Estimates from a network trained on simulations for known or invented materials:

## 1L-TiS3/purple plague (111) interface
ML-r2SCAN+rVV10 with HSE06 band edges results
remark: this method failed a lab check
n-type Schottky barrier: 0.13 eV

## 1L-BiOBr/lead(110) interface
ML-r2SCAN+rVV10 with HSE06 band edges results
remark: this method failed a lab check
n-type Schottky barrier: -0.46 eV